## Ca0.5Pb0.5SnO3/YSc0.5Lu0.5O3 on GdScO3(001)
an ML model of a dielectric-dependent hybrid+SOC results
remark: this method failed a lab check
Ev(Ca0.5Pb0.5SnO3) - Ev(YSc0.5Lu0.5O3): 0.35 eV

## zinc sulfide (110) contacted by Pd5B2
ML-r2SCAN meta-GGA results
interfacial energy: 1.05 J/m²

## lead titanate–SrSnxTi1−xO3 (x = 0.25) heterointerface grown on SrSnO3(001)
an ML model of a dielectric-dependent hybrid+SOC results
remark: this method failed a lab check
Ev(PbTiO3) - Ev(SrSn0.25Ti0.75O3): 1.03 eV

## MgMnTeSe in R3m, V_{Te} center
ML-DD-RSH-CAM results
remark: further charges may be stable
acceptor ionization energy (0/-): 2.81 eV

## Cd4OS3 in R3m, V_{Cd} center
ML-HSE06 hybrid DFT results
remark: further charges may be stable
acceptor ionization energy (0/-): 1.09 eV

## La9Sc3Al6Cu2O28 in P-3m1
ML-r2SCAN meta-GGA results
static dielectric constant κ: 33.2

## Na3TmI3Cl3 in R3
ML-r2SCAN+rVV10 results
G-modulus: 7.7 GPa

## ruthenium diselenide (100) [Pa-3]/CaZn2P2 (0001) [P-3m1] heterointerface
ML-r2SCAN+rVV10 with HSE06 band edges results
Ev(RuSe2) - Ev(CaZn2P2): -0.83 eV

## MgCdO3 in R-3
ML-HSE06 hybrid DFT results
predicted bandgap: 3.44 eV

## CuTa2O6 in C2/m
ML-r2SCAN+U and HSE06 results
static dielectric constant κ: 17.4

## BaTi4Re3N11 (0001) in P-6m2
an ML model of the study of adsorption in HSE06+D4 (starting from r2SCAN's structures) results
energy of adsorption of OH from the D4-corrected HSE06 hybrid functional: -0.16 eV

## Ca2YTe2O8(VO4) in I4_1/a
ML-HSE06 hybrid DFT results
ion-clamped dielectric constant: 3.68